# ML estimates for known or invented materials

Crystal & Space group & Method & Remark & Predicted least direct gap with spin-orbit coupling [eV] \\
\hline
HoMgO3 & R3, #146 & ML-DFT-r2SCAN & 4f levels left out & 2.27 \\
Ag3YF6 & P21/c, #14 & ML-DFT-r2SCAN & - & 2.06 \\
ordered Ca0.5Sr0.5Br2 & Cmmm, #65 & ML-r2SCAN+rVV10 & - & 4.82 \\
AgMn(BF4)F2 & P1 & ML-DFT-HSE06 & - & 4.52 \\
AuSbSe2 & Cm & ML-DFT-HSE06 & - & 0.95 \\
FrRbAuP & P21/m & ML-DFT-HSE06 & - & 1.32 \\
K2Sc2TiTe6 & P21, #4 & ML-r2SCAN+rVV10 & - & 0.31 \\
magnesium tetraborate & P21/m, #11 & ML-DFT-r2SCAN & - & 7.57 \\
Rb4TcTe2Cl16 & P1, #1 & ML-r2SCAN+rVV10 & - & 1.88 \\
bismuth orthophosphate & P21/c, #14 & ML-GW (G0W0 from r2SCAN) & - & 5.42 \\
Fr2NaLuCl6 & Fm-3m, #225 & ML-DFT-HSE06 & - & 6.56 \\
Na3InSb2 & Ibam, #72 & ML-DFT-HSE06 & - & 0.79 \\
NaTl3Th2Se6 & C2/m & ML-DFT-HSE06 & - & 2.36 \\
AgWVO6 & P-31c, #163 & ML-DFT-HSE06 & - & 1.54 \\
BaIn2Te2S2 & C2, #5 & ML-r2SCAN+rVV10 & - & 2.18 \\
La3(WO6)(BO3) & P63, #173 & ML-DFT-r2SCAN & - & 3.84 \\
Cs7Ba2AgI10 & I4/mmm & ML-r2SCAN+rVV10 & - & 2.60 \\
PaO2Cl & Cmcm, #63 & ML-DFT-HSE06 & - & 4.09 \\
Cs3ReH8 & I-42m, #121 & ML-DFT-r2SCAN & - & 2.27 \\
Ca4ZnO5 & I4, #79 & ML-GW (G0W0 from r2SCAN) & - & 5.74 \\
Si2Se3 & C2, #5 & ML-r2SCAN+rVV10 & - & 2.27 \\
Cs2NaBiI6 & Fm-3m & ML-r2SCAN+rVV10 & - & 1.87 \\
CaTlScTe3 & Cmcm, #63 & ML-DFT-HSE06 & - & 1.33 \\
RbTaOF4 & C2 & ML-DFT-HSE06 & - & 6.64 \\